Q: What does ML-r2SCAN give for V2AuSi [P4/mmm]?
A: The volume-normalised absorption cross-section of a small spherical particle in water over 700–1350 nm is 4.7 μm²/μm³.

Task: estimate the ML-r2SCAN result for Cu2HfIr3Ge3 [Amm2].
Answer: volume-normalised absorption cross-section of a small spherical particle in water over 700–1350 nm 4.8 μm²/μm³

Task: estimate the ML-r2SCAN result for Y2CaGa3 [Fmmm].
Answer: volume-normalised absorption cross-section of a small spherical particle in water over 700–1350 nm 5.7 μm²/μm³

Q: What does ML-r2SCAN give for Sr3Co2Zn4 [C2/m]?
A: The volume-normalised absorption cross-section of a small spherical particle in water over 700–1350 nm is 5.9 μm²/μm³.

Task: estimate the ML-r2SCAN result for ZrScZn2Au2 [P63/mmc].
Answer: volume-normalised absorption cross-section of a small spherical particle in water over 700–1350 nm 6.3 μm²/μm³

Q: What does ML-r2SCAN+rVV10 give for Zn2SnCs [P21/m]?
A: The volume-normalised absorption cross-section of a small spherical particle in water over 700–1350 nm is 6.0 μm²/μm³.

Q: What does ML-r2SCAN give for Hf2Zr4AlP2C3 [Cm]?
A: The volume-normalised absorption cross-section of a small spherical particle in water over 700–1350 nm is 5.5 μm²/μm³.

Task: estimate the ML-r2SCAN result for Mn3Al2 [P-1].
Answer: volume-normalised absorption cross-section of a small spherical particle in water over 700–1350 nm 4.7 μm²/μm³

Task: estimate the ML-r2SCAN result for ScFe3Sn2 [P-3m1].
Answer: volume-normalised absorption cross-section of a small spherical particle in water over 700–1350 nm 5.9 μm²/μm³

Task: estimate the ML-r2SCAN result for Nb4PtC2 [Cmcm].
Answer: volume-normalised absorption cross-section of a small spherical particle in water over 700–1350 nm 4.3 μm²/μm³

Q: What does ML-r2SCAN give for Mg2AuAl2 [C2/m]?
A: The volume-normalised absorption cross-section of a small spherical particle in water over 700–1350 nm is 3.2 μm²/μm³.

Q: What does ML-r2SCAN give for Ag2PbBi [P-6m2]?
A: The volume-normalised absorption cross-section of a small spherical particle in water over 700–1350 nm is 3.1 μm²/μm³.

Task: estimate the ML-r2SCAN+rVV10 result for IrGeTe4 [P2/m].
Answer: volume-normalised absorption cross-section of a small spherical particle in water over 700–1350 nm 5.1 μm²/μm³

Q: What does ML-r2SCAN give for YNbIr [Ima2]?
A: The volume-normalised absorption cross-section of a small spherical particle in water over 700–1350 nm is 4.8 μm²/μm³.

Task: estimate the ML-r2SCAN result for ScIr2Si2 [I4/mmm].
Answer: volume-normalised absorption cross-section of a small spherical particle in water over 700–1350 nm 5.7 μm²/μm³

Q: What does ML-r2SCAN give for Ba2IrAuMg6 [C2/m]?
A: The volume-normalised absorption cross-section of a small spherical particle in water over 700–1350 nm is 7.4 μm²/μm³.

Q: What does ML-r2SCAN give for CaY4Hf2Zn8 [P3]?
A: The volume-normalised absorption cross-section of a small spherical particle in water over 700–1350 nm is 5.7 μm²/μm³.

Task: estimate the ML-r2SCAN result for BePu4S8 [R-3m].
Answer: volume-normalised absorption cross-section of a small spherical particle in water over 700–1350 nm 3.7 μm²/μm³

Task: estimate the ML-r2SCAN result for Y2Al3Ga4Co7Sn4 [Cmm2].
Answer: volume-normalised absorption cross-section of a small spherical particle in water over 700–1350 nm 5.5 μm²/μm³

Q: What does ML-r2SCAN give for HfNiCAs [P-3m1]?
A: The volume-normalised absorption cross-section of a small spherical particle in water over 700–1350 nm is 5.7 μm²/μm³.

Q: What does ML-r2SCAN give for Mg4RuIrSi2 [P-6m2]?
A: The volume-normalised absorption cross-section of a small spherical particle in water over 700–1350 nm is 5.9 μm²/μm³.

Q: What does ML-r2SCAN give for Ti2MnCoIr2Ga2 [P-4m2]?
A: The volume-normalised absorption cross-section of a small spherical particle in water over 700–1350 nm is 4.6 μm²/μm³.

Q: What does ML-r2SCAN give for BaMgMn2Ga2 [R3]?
A: The volume-normalised absorption cross-section of a small spherical particle in water over 700–1350 nm is 5.2 μm²/μm³.

Q: What does ML-r2SCAN give for SrCaMg2Ge4Pt2 [I-4m2]?
A: The volume-normalised absorption cross-section of a small spherical particle in water over 700–1350 nm is 8.6 μm²/μm³.

Q: What does ML-r2SCAN give for Ir4Ag3Zn [P4/mmm]?
A: The volume-normalised absorption cross-section of a small spherical particle in water over 700–1350 nm is 3.3 μm²/μm³.

Q: What does ML-r2SCAN give for Sr3Ca3Zn6SiAu3 [P-4m2]?
A: The volume-normalised absorption cross-section of a small spherical particle in water over 700–1350 nm is 5.5 μm²/μm³.

Q: What does ML-r2SCAN+rVV10 give for La6Sb2AsS3 [C2/m]?
A: The volume-normalised absorption cross-section of a small spherical particle in water over 700–1350 nm is 17 μm²/μm³.

Q: What does ML-r2SCAN give for Ti6PoTe2Se6 [P21/m]?
A: The volume-normalised absorption cross-section of a small spherical particle in water over 700–1350 nm is 8.0 μm²/μm³.

Q: What does ML-r2SCAN give for HfRh6Ge3P [P-62m]?
A: The volume-normalised absorption cross-section of a small spherical particle in water over 700–1350 nm is 4.3 μm²/μm³.

Q: What does ML-r2SCAN give for Sc3Rh3Ga8 [Immm]?
A: The volume-normalised absorption cross-section of a small spherical particle in water over 700–1350 nm is 5.1 μm²/μm³.

Task: estimate the ML-r2SCAN result for Co48CuIr7Rh8 [P6/m].
Answer: volume-normalised absorption cross-section of a small spherical particle in water over 700–1350 nm 3.6 μm²/μm³

Task: estimate the ML-r2SCAN result for YbAs [Fm-3m].
Answer: volume-normalised absorption cross-section of a small spherical particle in water over 700–1350 nm 14 μm²/μm³